{"compound": "amorphous Si59C19Ta11N11 at 2.721 g/cm³", "method": "ML-r²SCAN+rVV10", "remark": "a learned potential made the glass", "avg. bond length [angstrom]": 2.071}
{"compound": "amorphous Ti–Si–O–N (35.8 at.% Ti, 2.7 at.% Si, 30.8 at.% O and 30.8 at.% N)", "method": "ML-r²SCAN+rVV10", "remark": "a learned potential made the glass", "avg. bond length [angstrom]": 1.995}
{"compound": "amorphous Si–Al–Nb–O–N (20.1 at.% Si, 11.7 at.% Al, 8.5 at.% Nb, 21.5 at.% O and 38.2 at.% N)", "method": "ML-r²SCAN+rVV10", "remark": "a learned potential made the glass", "avg. bond length [angstrom]": 1.863}
{"compound": "amorphous Ti–Sc–Ta–Mg–O (15.7 at.% Ti, 10.8 at.% Sc, 6.3 at.% Ta, 2.1 at.% Mg and 65.2 at.% O)", "method": "ML-r²SCAN+rVV10", "remark": "a learned potential made the glass", "avg. bond length [angstrom]": 2.012}
{"compound": "amorphous La–Nb–Ti–Al–O (23.6 at.% La, 5.5 at.% Nb, 4.4 at.% Ti, 3.3 at.% Al and 63.1 at.% O)", "method": "ML-r²SCAN+rVV10", "remark": "a learned potential made the glass", "avg. bond length [angstrom]": 2.325}
{"compound": "amorphous Si–Zr–O–N (31.9 at.% Si, 2.8 at.% Zr, 57.5 at.% O and 7.8 at.% N)", "method": "ML-r²SCAN+rVV10", "remark": "a learned potential made the glass", "avg. bond length [angstrom]": 1.676}
{"compound": "amorphous MoW (atomic ratio Mo:W = 63:37)", "method": "ML-r2SCAN", "remark": "a learned potential made the glass", "avg. bond length [angstrom]": 2.890}
{"compound": "amorphous Zn–Sn–In–O (36.1 at.% Zn, 7.8 at.% Sn, 1.8 at.% In and 54.3 at.% O)", "method": "ML-r²SCAN+rVV10", "remark": "a learned potential made the glass", "avg. bond length [angstrom]": 2.014}